Machine-learning estimates for possibly hypothetical materials (not simulated directly)

At the ML-r2SCAN+rVV10 level, amorphous Se-Si-As (39 at.% Si and 14 at.% As, balance Se) (remark: a learned potential made the glass) shows a mass density ρm of 3.4 g/cm^3.

According to ML-r2SCAN meta-GGA, Co0.7Zr0.18B0.12 metallic glass (remark: a learned potential made the glass) has a mass density ρm of 8.0 g/cm^3.